Formula; Space group; Method; Result
Eu2AsPO6; Fmm2; ML-DFT-r2SCAN; density ρ 5.83 g/cm3
Mg2PdGa2; C2/m; ML-DFT-r2SCAN; product of electrical resistivity ρ and carrier mean free path λ 12.7 ×10⁻¹⁶ Ω m²